ML estimates for known or invented materials (not simulated directly).

[ML-GW (G0W0@r²SCAN)] Cu6PdPt(HSO3)2(SO3)2Cl4 (P1): estimated band gap = 2.0 eV
[ML-HSE06] ScHf2Ir2RhSnBiTe (Cm): estimated band gap = 0.5 eV
[ML-HSE06] Li2FeTiO4 (Imma): estimated band gap = 1.7 eV
[ML-HSE06] Sn3I4Br2 (P-3m1): estimated band gap = 2.3 eV
[ML-HSE06] Si6H4Cl3CsN2O3 (P21/m): estimated band gap = 4.5 eV
[ML-HSE06] MnIrSe2 (Pmm2): estimated band gap = 0.0 eV
[ML-HSE06] Rb3Na(TeO4)2 (P-3m1): estimated band gap = 4.6 eV
[ML-HSE06] AlSi2C2P (P6322): estimated band gap = 1.8 eV
[ML-HSE06] Y3BiTe2 (C2/m): estimated band gap = 0.0 eV
[ML-HSE06] TlAl7Cr7SnSb8O48 (C2): estimated band gap = 1.9 eV
[ML-DD-r²SCANH with spin-orbit coupling] BaAg2SnS4 (I222): estimated band gap = 1.7 eV
[ML-HSEsol] In3AsS3 (Cm): estimated band gap = 1.2 eV
[ML-DD-RSH-CAM with spin-orbit coupling] AuTaSbS5 (C2/m): estimated band gap = 0.4 eV
[ML-HSE06] Rb4Na2Ge3Ir3O18 (P21/c): estimated band gap = 1.6 eV
[ML-HSE06] AgCu3Cl7 (P-1): estimated band gap = 1.7 eV
[ML-HSE06] Sc31AsO64 (Cm): estimated band gap = 5.2 eV